Estimates from a network trained on simulations for materials that may not exist

With ML-DFT (r2SCAN), we obtain for ThCuSnPdRu (space group I4/mmm, #139) (remark: without LO-TO splitting) a top optical phonon of 213 cm⁻¹. Calculations on Ba$_3$BS$_4$F (space group P1, #1) with ML-DFT (r2SCAN) (remark: without LO-TO splitting) yield a top optical phonon of 932 cm⁻¹. With ML-DFT (r2SCAN), we obtain for Li$_2$NbVS$_4$ (space group P$\bar{6}$m2, #187) (remark: without LO-TO splitting) a top optical phonon of 438 cm⁻¹. Calculations on KAlH$_4$ (space group P4/mmm, #123) with ML-r²SCAN+U (remark: without LO-TO splitting) yield a top optical phonon of 1812 cm⁻¹. Calculations on Cs$_3$LaI$_6$ (space group P4$_2$/m, #84) with ML-r²SCAN+rVV10 (remark: without LO-TO splitting) yield a top optical phonon of 141 cm⁻¹. Calculations on MgAuO$_2$ (space group R$\bar{3}$m, #166) with ML-r²SCAN+U (remark: without LO-TO splitting) yield a top optical phonon of 650 cm⁻¹. Calculations on YCuBeP$_2$ (space group P3m1, #156) with ML-DFT (r2SCAN) (remark: without LO-TO splitting) yield a top optical phonon of 482 cm⁻¹. With ML-r²SCAN+rVV10, we obtain for ZnSrSe$_2$ (space group P3m1, #156) (remark: without LO-TO splitting) a top optical phonon of 222 cm⁻¹.